| compound | symmetry | system | method | remark | result |
|---|---|---|---|---|---|
| BaMgF4 | Cmc2_1 | temp. 300 K | ML-r2SCAN+U | - | lattice thermal conductivity (c) 1.54 W/(m K) |
| Sr3TaSi2Ni4Ge2 | P1 | - | ML-r²SCAN | - | reflectance (550 nm) 46.7 % |
| amorphous Si65Al24Ba11 oxide | - | - | ML-r2SCAN+rVV10 | a learned potential made the glass | mean bond length 1.890 Å |
| BaSr2MgGe2O8 | P-3m1 | - | ML-r²SCAN | - | highest polar longitudinal frequency 877 cm-1 |
| Nb4Pd9Pt9Au2 | R3m | - | ML-r²SCAN | - | interband ε2 (0.5 eV) 73 |
| LaAuZn | P-3m1 | - | ML-r²SCAN | - | rms Fermi velocity 4.90 ×10⁵ m/s |
| Ti2GeSO8 | P2_1 | - | ML-r²SCAN | - | minimum lattice thermal conductivity 1.03 W/(m K) |
| RbV3O8 | P2_1/m | - | ML-r²SCAN | - | widest phonon gap 91 cm-1 |